Q: What does ML-r²SCAN give for monoclinic PdCuSn2 (P21/m, no. 11)?
A: The electrical resistivity at 300 K is 11.2 μΩ cm.

Task: estimate the ML-r²SCAN result for Rb3Na6Mn6Co2 (R3).
Answer: electrical resistivity at 300 K 60 μΩ cm

Q: What does ML-GGA-PBEsol give for tetragonal Y2AlGe5 (P4/mmm, no. 123)?
A: The electrical resistivity at 300 K is 20.0 μΩ cm.

Task: estimate the ML-PBEsol + SOC result for tetragonal LaPtSi3 (I4mm, no. 107).
Answer: electrical resistivity at 300 K 22.6 μΩ cm

Task: estimate the ML-r²SCAN result for tetragonal La5Zn4Al (P4/mmm, no. 123).
Answer: electrical resistivity at 300 K 77 μΩ cm

Task: estimate the ML-GGA-PBEsol result for orthorhombic Sc2ZnC6 (Pbam, no. 55).
Answer: electrical resistivity at 300 K 23.5 μΩ cm

Task: estimate the ML-GGA-PBEsol result for tetragonal Ti3Co4Cu (P4/mmm, no. 123).
Answer: electrical resistivity at 300 K 18.8 μΩ cm

Task: estimate the ML-GGA-PBEsol result for hexagonal RbSc7GeTe8 (P63/mmc, no. 194).
Answer: electrical resistivity at 300 K 70 μΩ cm

Task: estimate the ML-r²SCAN result for orthorhombic Er10Mg6Al6Cd4Si9 (Cmcm, no. 63).
Answer: electrical resistivity at 300 K 55 μΩ cm

Q: What does ML-GGA-PBEsol give for La2Tm9HfP8N4 (C2/m)?
A: The electrical resistivity at 300 K is 36.5 μΩ cm.

Task: estimate the ML-r²SCAN result for Zr2Be2C3 (I213).
Answer: electrical resistivity at 300 K 33.0 μΩ cm

Q: What does ML-r²SCAN give for rhombohedral Sc7Cd3C4 (R-3m, no. 166)?
A: The electrical resistivity at 300 K is 37.7 μΩ cm.

Task: estimate the ML-r²SCAN result for orthorhombic Nb4Ni6Sn2Pt3 (Pmm2, no. 25).
Answer: electrical resistivity at 300 K 79 μΩ cm

Q: What does ML-GGA-PBEsol give for rhombohedral Co3Al2Ge2 (R3m, no. 160)?
A: The electrical resistivity at 300 K is 14.4 μΩ cm.

Task: estimate the ML-r²SCAN result for hexagonal HoFe3B2 (P6/mmm, no. 191).
Answer: electrical resistivity at 300 K 35.2 μΩ cm

Q: What does ML-GGA-PBEsol give for triclinic Pd2Pt8P3Se5 (P1, no. 1)?
A: The electrical resistivity at 300 K is 47 μΩ cm.

Task: estimate the ML-r²SCAN result for tetragonal Dy3Sc7Cu3Sb7 (P4/nmm, no. 129).
Answer: electrical resistivity at 300 K 45.1 μΩ cm

Q: What does ML-r²SCAN give for monoclinic K2TlUTe4 (P2/m, no. 10)?
A: The electrical resistivity at 300 K is 118 μΩ cm.

Q: What does ML-PBEsol + SOC give for Sc4As3Te (P63/mmc)?
A: The electrical resistivity at 300 K is 22.9 μΩ cm.

Task: estimate the ML-r²SCAN result for GdN (Fm-3m).
Answer: electrical resistivity at 300 K 50 μΩ cm

Q: What does ML-r²SCAN give for hexagonal YbCd2 (P6/mmm, no. 191)?
A: The electrical resistivity at 300 K is 14.5 μΩ cm.

Task: estimate the ML-r²SCAN result for trigonal Ta2Ti2Nb5V5 (P-3m1, no. 164).
Answer: electrical resistivity at 300 K 109 μΩ cm

Task: estimate the ML-r²SCAN result for tetragonal Th2CuC2 (I4/mmm, no. 139).
Answer: electrical resistivity at 300 K 33.0 μΩ cm

Q: What does ML-PBEsol + SOC give for hexagonal ordered Si0.5Sn0.5 (P63/mmc, no. 194)?
A: The electrical resistivity at 300 K is 18.6 μΩ cm.

Task: estimate the ML-r²SCAN result for orthorhombic AgAl7 (Fmmm, no. 69).
Answer: electrical resistivity at 300 K 4.7 μΩ cm

Task: estimate the ML-r²SCAN result for YAg2Zn3 (P6/mmm).
Answer: electrical resistivity at 300 K 17.0 μΩ cm

Q: What does ML-r²SCAN give for hexagonal CaGa2 (P63/mmc, no. 194)?
A: The electrical resistivity at 300 K is 29.9 μΩ cm.

Q: What does ML-r²SCAN give for hexagonal CaIn2 (P63/mmc, no. 194)?
A: The electrical resistivity at 300 K is 26.7 μΩ cm.

Q: What does ML-r²SCAN give for orthorhombic SnAl2 (Cmmm, no. 65)?
A: The electrical resistivity at 300 K is 6.1 μΩ cm.

Task: estimate the ML-PBEsol + SOC result for hexagonal YbAl2 (P63/mmc, no. 194).
Answer: electrical resistivity at 300 K 21.8 μΩ cm

Task: estimate the ML-r²SCAN result for orthorhombic NbMn2Rh3 (Cmmm, no. 65).
Answer: electrical resistivity at 300 K 26.5 μΩ cm

Task: estimate the ML-PBEsol + SOC result for Co5HgP (P4/mmm).
Answer: electrical resistivity at 300 K 26.5 μΩ cm